# Machine-learning estimates for possibly hypothetical materials (not calculations)

crystal	symmetry	method	estimated band gap [eV]
monoclinic In8Mg3Sc9Sr2	Pm	ML-DFT (r2SCAN)	0.0
hexagonal Pb3SnZr5	P6_3/mcm	ML-DFT (r2SCAN)	0.0
tetragonal Ag3MgMnRh3Sn16	P4/mmm	ML-DFT (r2SCAN)	0.0
WSiNi	Imma	ML-DFT (r2SCAN)	0.0
Lu2Ni4Sn2O11	P1	ML-r²SCAN+U	2.4
rhombohedral Ca3Cu7Zn2	R-3m	ML-DFT (r2SCAN)	0.0
orthorhombic MoN4Ti2	Pnnm	ML-DFT (r2SCAN)	0.0
ScV3B7MoRu6	P4/mmm	ML-DFT (r2SCAN)	0.0
orthorhombic K15O20Ta3V2	Amm2	ML-r²SCAN+U	2.9
tetragonal Fe5GaV4	P4/mmm	ML-DFT (r2SCAN)	0.0
triclinic Bi2FrNa2Rb3	P-1	ML-r²SCAN+rVV10	0.3
monoclinic Cl8In2Sr	C2/m	ML-r²SCAN+rVV10	3.8
Sr6RhIr	C2/m	ML-r²SCAN+rVV10	0.0
C14H12CoF2O6	P21/c	ML-r²SCAN+rVV10	1.7
triclinic P2Zr5	P-1	ML-DFT (r2SCAN)	0.0
C13H11Sr3OS	P-1	ML-r²SCAN+rVV10	2.3
monoclinic Ni7Si4Y3	C2/m	ML-DFT (r2SCAN)	0.0
Zr3Fe2Co5Cu3	P4/mmm	ML-DFT (r2SCAN)	0.0
tetragonal Ag3GaZn4	P4/mmm	ML-DFT (r2SCAN)	0.0
Sc4In3Ge	Pmm2	ML-DFT (r2SCAN)	0.0
monoclinic CrGaO6Y2	P2_1/c	ML-r²SCAN+U	3.4
hexagonal GePd3	P6_3/mcm	ML-DFT (r2SCAN)	0.0
monoclinic In3Ir2Te5	C2/m	ML-DFT (r2SCAN)	0.0
monoclinic Al2O22V7W3	C2	ML-r²SCAN+U	0.6